- Mg$_{3}$GeSbN$_{5}$ (space group I4$_{1}$/amd): ML-r2SCAN predicted bandgap energy 1.33 eV
- MgLi$_{2}$GeO$_{4}$ (space group Pmn2$_{1}$): ML-r2SCAN+rVV10 G 46.5 GPa